| Crystal | Theory | Remark | Young's modulus [GPa] |
|---|---|---|---|
| amorphous titanium-tungsten-silicon (53 at.% Ti, 35 at.% W and 12 at.% Si) | ML-r²SCAN | a learned potential made the glass; the modulus is about 15% above a fully relaxed glass's | 141 |
| melt-quenched amorphous La₁₉.₇Zr₁₃.₇Al₉.₄O₂₉.₁N₂₈ | ML-r2SCAN+rVV10 | a learned potential made the glass | 99 |